Estimated by a model fitted to DFT

film of LaMg3 (100) on trigonal praseodymium(III) oxide (01-11) by ML-estimated r²SCAN+rVV10 (remark: this method failed a lab check: work of separation) => interface separation energy 1.15 J/m^2
film of ZrW2 (110) on SrPd2 (110) by ML-estimated r²SCAN+rVV10 => interface separation energy 3.98 J/m^2
film of InGaSb2 (100) [zincblende (110)] on indium niobate (110) by ML-estimated r²SCAN+rVV10 => interface separation energy 0.8 J/m^2
film of Co2MnSi (110) on Gd2BiO2 (001) by ML-estimated r²SCAN+rVV10 => interface separation energy 2.7 J/m^2